Surrogate-model predictions

* Pnma SrCaSi(001)/P-1 Te$_3$SeO$_8$(001) junction: ML-estimated r2SCAN+rVV10 separation work 1.1 J m⁻²
* Pnma Co2Si(100) on P4/mbm Ta3B2(100): ML-estimated r2SCAN+rVV10 separation work 6.17 J m⁻²
* P4/mmm CuAu(110)/C2/m Pt$_3$Si(10-1) junction: ML-estimated r2SCAN+rVV10 separation work 2.82 J m⁻²
* C2/c Cu$_6$Sn$_5$(001)/P4/mmm PdHg(101) junction: ML-estimated r2SCAN+rVV10 separation work 1.86 J m⁻²
* P6$_3$/mmc MoTe$_2$(0001)/P-3m1 Nd$_2$O$_2$Se(0001) junction: ML-estimated r2SCAN+rVV10 separation work 0.38 J m⁻²
* P-3m1 ZrTe$_2$(0001)/P6$_3$/mmc WS$_2$(0001) junction: ML-estimated r2SCAN+rVV10 (remark: this method failed a lab check: work of separation) separation work 0.26 J m⁻²
* Pm-3m TbHg(110) on Cmcm ScGe2(010): ML-estimated r2SCAN+rVV10 separation work 2.21 J m⁻²
* I4/mcm Ir$_3$Si(101)/Fm-3m Au(100) junction: ML-estimated r2SCAN+rVV10 separation work 3.03 J m⁻²